Surrogate-model predictions for known or invented materials.

formula  functional  remark  εs
non-crystalline Al0.77Sc0.23O1.327N0.115  ML-r²SCAN  a learned potential made the glass  11.1
non-crystalline Sn43Ge25Te32 (at.%)  ML-r²SCAN  a learned potential made the glass  35.8